Estimated by a model fitted to DFT

Formula, Symmetry, Case, Theory, Remark, Trap level Et − Ev (0/1−) [eV]
α-quartz SiO2, P3221, C on Si's site next to Re on Si's site, estimated HSE06, shallow levels aren't counted, 5.9